Estimates for ideal, clean interfaces

P63/mcm Hf5Ge3(10-11) on P63/mcm Hf5Si3(10-11) by ML-estimated r²SCAN+rVV10 -> work of separation W_sep 4.02 J/m²
hexagonal MoTe₂(0001)/trigonal BaMg₂Sb₂(0001) junction by ML-estimated r²SCAN+rVV10 -> work of separation W_sep 0.37 J/m²
tetragonal IrO₂(101)/orthorhombic VB(010) junction by ML-estimated r²SCAN+rVV10 -> work of separation W_sep 5.22 J/m²
Im-3 IrSb3(110) on F-43m BN(110) by ML-estimated r²SCAN+rVV10 -> work of separation W_sep 0.95 J/m²
F-43m GaSb(100) on Fm-3m ZrO2(111) by ML-estimated r²SCAN+rVV10 -> work of separation W_sep 0.66 J/m²
tetragonal HfO₂(101)/rhombohedral BaNiF₆(112̄0) junction by ML-estimated r²SCAN+rVV10 -> work of separation W_sep 0.74 J/m²
orthorhombic IrGe(101)/hexagonal CaAgAs(101̄0) junction by ML-estimated r²SCAN+rVV10 (remark: this method failed a lab check: work of separation) -> work of separation W_sep 2.12 J/m²
RuAl(110) on CdF2(111) (fluorite structure) by ML-estimated r²SCAN+rVV10 (remark: this method failed a lab check: a work of adhesion's change between two substrates) -> work of separation W_sep 1.1 J/m²
hexagonal Nb₃Se₄(112̄0)/hexagonal InN(101̄0) junction by ML-estimated r²SCAN+rVV10 (remark: this method failed a lab check: work of separation) -> work of separation W_sep 1.33 J/m²
hexagonal AlB₂(101̄1)/hexagonal C(0001) junction by ML-estimated r²SCAN+rVV10 -> work of separation W_sep 0.38 J/m²
cubic TbTe(100)/cubic Cr(111) junction by ML-estimated r²SCAN+rVV10 -> work of separation W_sep 1.8 J/m²
hexagonal Pt₂Ge(112̄1)/W(110) (Im3̄m) junction by ML-estimated r²SCAN+rVV10 -> work of separation W_sep 4.43 J/m²
orthorhombic YGe(001)/tetragonal MoSi₂(101) junction by ML-estimated r²SCAN+rVV10 -> work of separation W_sep 2.23 J/m²
cubic Ti₃InN(100)/trigonal BaMg₂Sb₂(0001) junction by ML-estimated r²SCAN+rVV10 (remark: this method failed a lab check: work of separation) -> work of separation W_sep 1.72 J/m²
cubic YZn(100)/cubic TmTl(111) junction by ML-estimated r²SCAN+rVV10 -> work of separation W_sep 2.29 J/m²
cubic LiZnN(100)/cubic SrCl₂(110) junction by ML-estimated r²SCAN+rVV10 -> work of separation W_sep 0.74 J/m²
cubic Ta(111)/cubic LaRu₂(111) junction by ML-estimated r²SCAN+rVV10 -> work of separation W_sep 3.61 J/m²
monoclinic InTaO₄(010)/trigonal MgI₂(0001) junction by ML-estimated r²SCAN+rVV10 -> work of separation W_sep 0.31 J/m²
tetragonal MnIr(110)/tetragonal Hf₃Te₂(001) junction by ML-estimated r²SCAN+rVV10 -> work of separation W_sep 1.45 J/m²
monoclinic MoO₂(100)/orthorhombic YScO₃(110) junction by ML-estimated r²SCAN+rVV10 (remark: this method failed a lab check: work of separation) -> work of separation W_sep 2.14 J/m²
P63/mmc Ti3AlC2(0001) on Cmcm YGe(001) by ML-estimated r²SCAN+rVV10 -> work of separation W_sep 2.62 J/m²
Au(111) on top of KBr(001) by ML-estimated r²SCAN+rVV10 (remark: this method failed a lab check: a work of adhesion's change between two substrates) -> work of separation W_sep 0.48 J/m²
tetragonal TiAl(110)/tetragonal Sn(110) junction by ML-estimated r²SCAN+rVV10 -> work of separation W_sep 2.02 J/m²
hexagonal LaGa₂(0001)/tetragonal CaZnF₄(001) junction by ML-estimated r²SCAN+rVV10 (remark: this method failed a lab check: work of separation) -> work of separation W_sep 2.17 J/m²